Machine-learning estimates, not calculations

{"compound": "zinc-blende ZnTe", "system": "Ti on the Zn site paired with a Zn vacancy with charge 0", "method": "ML-HSE06", "migration barrier [eV]": 1.42}
{"compound": "bulk 2H-MoS2", "system": "1NN complex of Mg at a site normally held by Mo with Sc at a site normally held by Mo", "method": "ML-predicted HSE06", "binding energy, neutral complex from neutral partners [eV]": 0.8}
{"compound": "α-Al2O3", "space_group": "R-3c", "system": "P_O substitution paired with an extra, interstitial H atom", "method": "ML-estimated HSE06", "binding energy of the complex formed via P_O(-1) + H_i(+1) → P_O–H_i(0) [eV]": 2.45}
{"compound": "α-quartz SiO2", "system": "P_Si-Na_i pair", "method": "ML-estimated HSE06", "neutral-state association energy [eV]": 3.72}
{"compound": "Y3Al5O12", "system": "Mo interstitial with charge +2, garnet", "method": "ML-r2SCAN", "migration barrier [eV]": 1.22}
{"compound": "o-HfO2", "space_group": "Pca21", "system": "substitutional Se on the O sublattice paired with a Na interstitial", "method": "ML-predicted HSE06", "fixed-charge binding energy (q = -1) [eV]": 0.59}
{"compound": "quartz-type GeO2", "system": "one Hf atom in place of a host Ge atom and a single Cu interstitial on neighbouring sites", "method": "ML-estimated HSE06", "pair binding energy at total charge +2 [eV]": 0.34}
{"compound": "zinc-blende InP", "space_group": "F-43m", "system": "Ga_P-K_In pair", "method": "surrogate HSE06", "defect-pair binding energy for Ga_P(+1) + K_In(-2) → Ga_P–K_In(-1) [eV]": 1.18}
{"compound": "Si", "space_group": "Fd-3m", "system": "In in interstitial configuration in the -1 charge state, diamond-cubic", "method": "surrogate r2SCAN", "long-range migration barrier [eV]": 0.98}
{"compound": "rhombohedral perovskite LaAlO3", "system": "single Co interstitial in the first coordination shell of a single Hf atom replacing La", "method": "ML-estimated HSE06", "remark": "shallow levels aren't counted", "+4/+3 ionization level above the VBM [eV]": 1.03}
{"compound": "4H-SiC", "system": "interstitial Be next to interstitial N", "method": "surrogate HSE06", "remark": "shallow levels aren't counted", "+2/+1 transition level relative to the CBM (downward) [eV]": 2.94}
{"compound": "wurtzite GaN", "system": "Sn_Ga-Be_i complex", "method": "surrogate HSE06", "charge-neutral pair binding energy [eV]": 0.06}
{"compound": "tetragonal rutile SnO2", "system": "nearest-neighbour configuration of one Sb atom in place of a host Sn atom and interstitial Fe", "method": "ML-predicted HSE06", "remark": "shallow levels aren't counted", "location of ε(+3/+2) above the valence band edge [eV]": 1.53}
{"compound": "GaSb", "space_group": "F-43m", "system": "interstitial Au in charge state -1, zinc-blende", "method": "ML-predicted HSE06", "diffusion barrier [eV]": 0.68}
{"compound": "cubic Sc2O3", "space_group": "Ia-3", "system": "Na_Sc-Ta_Sc pair", "method": "estimated HSE06", "binding energy (positive if they attract) (Na_Sc(0) + Ta_Sc(+2) → Na_Sc–Ta_Sc(+2)) [eV]": 0.26}
{"compound": "crystalline InGaZnO4, with Ga and Zn ordered in rows", "system": "Na on Ga's site next to interstitial O", "method": "ML-HSE06", "remark": "shallow levels aren't counted", "transition level for +1/0 relative to the VBM [eV]": 0.63}
{"compound": "zinc-blende SiGe", "system": "N-on-Si substitution and the N_Si substitutional defect on neighbouring sites, an ordered alloy", "method": "ML-estimated HSE06", "remark": "shallow levels aren't counted", "E(-1/-2) − E_VBM [eV]": 1.07}
{"compound": "InGaAs2", "space_group": "P-4m2", "system": "Mn interstitial [0], ordered zinc-blende", "method": "ML-HSE06", "long-range migration barrier [eV]": 0.35}
{"compound": "hexagonal La2O3", "space_group": "P-3m1", "system": "substitutional F on the O sublattice paired with substitutional Li on the La sublattice", "method": "ML-HSE06", "binding energy evaluated at mid-gap [eV]": 0.63}
{"compound": "rock-salt MgO", "system": "first-neighbour pair formed by Ti at a site normally held by Mg and the Ge_Mg substitutional defect", "method": "ML-HSE06", "energy gain upon Ge_Mg(-1) + Ti_Mg(0) → Ge_Mg–Ti_Mg(-1) [eV]": 0.63}
{"compound": "BeO", "system": "0 state of Hf interstitial, wurtzite", "method": "surrogate r2SCAN", "energy barrier for diffusion (excluding formation) [eV]": 1.95}
{"compound": "Al", "space_group": "Fm-3m", "system": "mobile interstitial O, fcc", "method": "ML-r2SCAN", "rate-limiting migration barrier [eV]": 0.74}
{"compound": "fluorite CeO2", "system": "Ce monovacancy next to interstitial Na", "method": "ML-HSE06", "remark": "shallow levels aren't counted", "energy of the 0/-1 transition above the valence band top [eV]": 1.21}
{"compound": "beta-Si3N4", "system": "Ta replacing a Si atom paired with a vacancy on the Si site", "method": "ML-HSE06", "remark": "shallow levels aren't counted", "thermodynamic charge transition level (-1/-2) from the valence band [eV]": 2.63}